At the ML-DFT-r2SCAN level, Y2PbO5 (Pnma, orthorhombic) shows a high-frequency dielectric constant of 4.76.
At the ML-DFT-HSE06 level, Al3MnO8 (R-3m, rhombohedral) shows a high-frequency dielectric constant of 4.88.